Estimated by a model fitted to DFT

At the ML-predicted r2SCAN+rVV10 level, a film of NiMnSb(100) [F-43m] on TiSb<sub>2</sub>(110) [I4/mcm] shows a W<sub>sep</sub> of 2.54 J m⁻². According to ML-predicted r2SCAN+rVV10, P63/mmc Sm(0001) on P3121 IrGe4(0001) has a W<sub>sep</sub> of 3.34 J m⁻². At the ML-predicted r2SCAN+rVV10 level, a film of TiTe<sub>2</sub>(0001) [P-3m1] on PrB<sub>6</sub>(111) [Pm-3m] shows a W<sub>sep</sub> of 0.51 J m⁻². According to ML-predicted r2SCAN+rVV10, a film of ScB<sub>2</sub>(10-11) [P6/mmm] on Ta<sub>5</sub>N<sub>6</sub>(0001) [P6<sub>3</sub>/mcm] has a W<sub>sep</sub> of 3.04 J m⁻². At the ML-predicted r2SCAN+rVV10 level, hexagonal BaNiO3(10-10) on top of cubic CeO2(111) shows a W<sub>sep</sub> of 0.48 J m⁻². According to ML-predicted r2SCAN+rVV10, a film of WTe<sub>2</sub>(001) [Pmn2<sub>1</sub>] on CuNbO<sub>3</sub>(110) [C2/m] (remark: this method failed a lab check: work of separation) has a W<sub>sep</sub> of 0.45 J m⁻². According to ML-predicted r2SCAN+rVV10, Fm-3m BaF2(110) on Pbcn BiVO4(010) has a W<sub>sep</sub> of 0.48 J m⁻². According to ML-predicted r2SCAN+rVV10, the Al<sub>2</sub>SiO<sub>5</sub>(001) (andalusite type)–Pd(001) interface (remark: this method failed a lab check: a work of adhesion's change between two substrates) has a W<sub>sep</sub> of 1.02 J m⁻². According to ML-predicted r2SCAN+rVV10, Im-3m Ta(110) on Cmc21 Cs2S3(110) (remark: this method failed a lab check: work of separation) has a W<sub>sep</sub> of 1.33 J m⁻². According to ML-predicted r2SCAN+rVV10, a film of Tm<sub>2</sub>O<sub>2</sub>S(0001) [P-3m1] on MoO<sub>3</sub>(100) [Pnma] has a W<sub>sep</sub> of 0.36 J m⁻². According to ML-predicted r2SCAN+rVV10, a film of MoSi<sub>2</sub>(110) [I4/mmm] on BaTiO<sub>3</sub>(11-20) [R3m] (remark: this method failed a lab check: work of separation) has a W<sub>sep</sub> of 1.33 J m⁻². According to ML-predicted r2SCAN+rVV10, a film of WC(10-10) [P-6m2] on SrSe(100) [Fm-3m] (remark: this method failed a lab check: work of separation) has a W<sub>sep</sub> of 0.83 J m⁻². According to ML-predicted r2SCAN+rVV10, a film of Co<sub>2</sub>MnGa(110) [Fm-3m] on InGaP<sub>2</sub>(100) [P-4m2] [zincblende (110)] (remark: this method failed a lab check: work of separation) has a W<sub>sep</sub> of 2.44 J m⁻². At the ML-predicted r2SCAN+rVV10 level, a film of BaF<sub>2</sub>(111) [Fm-3m] on SnS<sub>2</sub>(0001) [P-3m1] shows a W<sub>sep</sub> of 0.24 J m⁻². At the ML-predicted r2SCAN+rVV10 level, P63/mmc Zr2InN(10-10) on I4/mmm HfH2(101) shows a W<sub>sep</sub> of 1.36 J m⁻². At the ML-predicted r2SCAN+rVV10 level, a film of V<sub>3</sub>B<sub>2</sub>(100) [P4/mbm] on Be(0001) [P6<sub>3</sub>/mmc] shows a W<sub>sep</sub> of 4.47 J m⁻². At the ML-predicted r2SCAN+rVV10 level, a film of Nb<sub>4</sub>O<sub>5</sub>(201) [P4<sub>2</sub>/nmc] on AuSn<sub>4</sub>(001) [Ccce] shows a W<sub>sep</sub> of 1.15 J m⁻². At the ML-predicted r2SCAN+rVV10 level, Pm-3m Po(100) on R-3 CrBr3(0001) (remark: this method failed a lab check: work of separation) shows a W<sub>sep</sub> of 0.37 J m⁻². At the ML-predicted r2SCAN+rVV10 level, I4/mcm Hf2Si(101) on Fddd TiSi2(001) shows a W<sub>sep</sub> of 3.27 J m⁻². At the ML-predicted r2SCAN+rVV10 level, Cmcm CaAg(010) on Pnma TiB(001) shows a W<sub>sep</sub> of 2.14 J m⁻². According to ML-predicted r2SCAN+rVV10, Pm-3m PrHg(100) on I4/mmm TiGa3(101) has a W<sub>sep</sub> of 2.75 J m⁻². At the ML-predicted r2SCAN+rVV10 level, a film of Au(110) [Fm-3m] on NbGa<sub>3</sub>(001) [I4/mmm] shows a W<sub>sep</sub> of 2.51 J m⁻². At the ML-predicted r2SCAN+rVV10 level, a film of LaPb<sub>3</sub>(110) [Pm-3m] on Co(10-10) [P6<sub>3</sub>/mmc] shows a W<sub>sep</sub> of 2.35 J m⁻². At the ML-predicted r2SCAN+rVV10 level, a film of ThN(100) [Fm-3m] on K<sub>2</sub>Pt(110) [Fm-3m] (remark: this method failed a lab check: work of separation) shows a W<sub>sep</sub> of 1.07 J m⁻². At the ML-predicted r2SCAN+rVV10 level, R-3m Sb(0001) on F-43m InP(111)B (remark: this method failed a lab check: work of separation) shows a W<sub>sep</sub> of 0.43 J m⁻². At the ML-predicted r2SCAN+rVV10 level, a film of Pm(0001) [P6<sub>3</sub>/mmc] on Nb<sub>3</sub>Sn(111) [Pm-3n] shows a W<sub>sep</sub> of 2.85 J m⁻². At the ML-predicted r2SCAN+rVV10 level, a film of AlF<sub>3</sub>(01-12) [R-3c] on Rb<sub>2</sub>O(110) [Fm-3m] shows a W<sub>sep</sub> of 0.51 J m⁻². At the ML-predicted r2SCAN+rVV10 level, a film of TaS<sub>2</sub>(0001) [P6<sub>3</sub>/mmc] on ZnGeO<sub>3</sub>(0001) [R-3] (remark: this method failed a lab check: work of separation) shows a W<sub>sep</sub> of 0.52 J m⁻². At the ML-predicted r2SCAN+rVV10 level, a film of Ga<sub>2</sub>O<sub>3</sub>(10-11) [R-3c] on ZnO(10-10) [P6<sub>3</sub>mc] shows a W<sub>sep</sub> of 1.78 J m⁻². According to ML-predicted r2SCAN+rVV10, a film of HfMo<sub>2</sub>(100) [Fd-3m] on Gd<sub>3</sub>BiO<sub>3</sub>(100) [C2/m] (remark: this method failed a lab check: work of separation) has a W<sub>sep</sub> of 2.92 J m⁻². According to ML-predicted r2SCAN+rVV10, the SnO(001) (litharge type)–Ni(001) interface (remark: this method failed a lab check: a work of adhesion's change between two substrates) has a W<sub>sep</sub> of 2.07 J m⁻². According to ML-predicted r2SCAN+rVV10, a film of SrPd<sub>5</sub>(10-10) [P6/mmm] on TiW(111) [Fd-3m] [bcc (111)] has a W<sub>sep</sub> of 5.4 J m⁻².